# ML estimates for materials that may not exist (not first-principles results)

At the ML-HSE06 level, neodymium(III) sulfide (R-3c) (remark: 4f levels left out) shows a predicted band gap of 3.43 eV.

According to ML-r2SCAN with hybrid band edges, Ta0.9Al0.1O2.4/GaAs (remark: a learned potential made the glass; this method failed a lab check) has an electron barrier of 1.18 eV.

At the ML-DD-RSH-CAM level, a platinum substitutional on zinc (Pt_Zn) in La2MgZnTe5 (Cmc2_1) (remark: further charges may be stable) shows a transition level above valence band (0/-1) of 0.96 eV.

According to ML-r2SCAN, LaThSbO6 (P312) has an electronic permittivity by r2SCAN of 3.97.

At the ML model of the study of adsorption in HSE06+D4 (starting from r2SCAN's structures) level, the (14-50) face of BiMg2TaO6 (R3) shows an adsorption energy of O by HSE06+D4 of 2.24 eV.

According to ML-r2SCAN, Pt3Pb on O-terminated diamond(001) has an interface energy of -0.62 J/m².

At the ML-HSE06 + spin-orbit coupling level, In0.1875Ga0.8125As/ZnSe on MgS(001) (remark: this method failed a lab check) shows a hole barrier from the first layer into the second of 0.99 eV.

According to ML-HSE06, La4Y2TaSbO14 (Imma) has an electronic permittivity of 3.99.